All results below come from a machine-learned surrogate that estimates what the named method would give; none is a calculation or measurement. Some random noise has been added.

Note on W on Ge's site next to interstitial vanadium in zinc-blende SiGe (F-43m, an ordered alloy): E_bind for neutral defects (> 0 is attractive) with ML-HSE06 is about 1.97 eV.
The binding energy Eb (> 0 is attractive) for neutral pair from neutral constituents that ML-HSE06 assigns to a tantalum–platinum defect pair (Ta_i–Pt_i) in zincblende Si0.5Ge0.5 (chemically ordered alloy) is 1.1 eV.
The entry for an interstitial Hf atom bound to the vacancy-centred TeV cluster in elemental silicon records the ML-HSE06 neutral-interstitial binding energy as 3.22 eV.
For a single P2V defect in Ge (germanium) after capturing interstitial S (remark: all defects neutral), ML-HSE06 gives the interstitial-to-cluster binding energy as 2.27 eV.
In this work, the interstitial trapping energy (energy before capture minus energy after, neutral charge states throughout) for the Au_i defect added to the vacancy-dopant cluster SbV in diamond cubic Si (Fd-3m) at the ML-HSE06 level is about 4.7 eV.
The value we adopt for the ML-HSE06 binding energy (positive if they attract) (between neutral defects) of the Al$_{i}$–Al$_{i}$ pair in zinc-blende SiGe (modeled as an ordered alloy) is 1.02 eV.
Question: For a vacant site bordered by one S in substitutional positions in germanium with Ag at an interstitial site attached (remark: all defects neutral), what is the interstitial-to-cluster binding energy in ML-HSE06? Answer: 3.00 eV.
ML-HSE06 pairing energy (neutral defects, energy released on pairing) for a defect pair of a Hf-for-Si substitution and a Pt-for-Si substitution in zinc-blende SiGe (chemically ordered alloy): 0.8 eV.
Applied to the complex formed when one O atom in an interstitial position joins the vacancy-centred Zn3V cluster in diamond cubic Si, ML-HSE06 gives the trap binding energy (last interstitial only, all species neutral, positive if trapped) as 2.3 eV.
The entry for a cluster of two Bi and two P substituted next to a vacancy in Ge (remark: all defects neutral) records the ML-HSE06 overall binding energy as 6.11 eV.
For a system consisting of a vacancy with four Al on neighbouring lattice sites in diamond-cubic Ge (Fd-3m) after capturing an extra Cl atom between lattice sites, the ML-HSE06 attachment energy (one extra neutral interstitial joining a neutral cluster, positive if bound) is 5.1 eV.
What does ML-HSE06 give for the E_bind for neutral defects (positive means attraction) of As on Si's site next to Sb on Ge's site in zinc-blende SiGe (F-43m, an ordered alloy)? 0.5 eV.
ML-HSE06 binding energy of the complex (> 0 is attractive) for neutral pair from neutral constituents for a substitutional chlorine dopant adjacent to a substitutional silver dopant in Si-I: about 2.4 eV.
For a single Cl interstitial bound to the dopant-decorated vacancy Mg4V in Ge (remark: all defects neutral), the incremental interstitial binding energy at the ML-HSE06 level of theory is 5.5 eV.
Note on a single B2Bi2V defect in Si (elemental silicon): vacancy-dopant cluster binding energy (amount by which the neutral cluster lies below all its isolated neutral parts) with ML-HSE06 is 5.44 eV.
Going by ML-HSE06, the binding energy (positive if they attract) (between neutral defects) for the cobalt–oxygen complex (CoGe–OSi) in zincblende Si<sub>0.5</sub>Ge<sub>0.5</sub> (alloy in an ordered configuration) should be about 2.09 eV.
The short answer is that the ML-HSE06 capture energy (drop in energy on adding one neutral interstitial to the neutral cluster) for diamond-cubic germanium (Fd-3m) containing an interstitial Al atom attached to a vacant site bordered by four Sb in substitutional positions is 2.6 eV.
For the E_b for neutral defects (energy cost of separating the pair) of substitutional vanadium paired with a Zr interstitial in silicon, ML-HSE06 yields 1.8 eV.
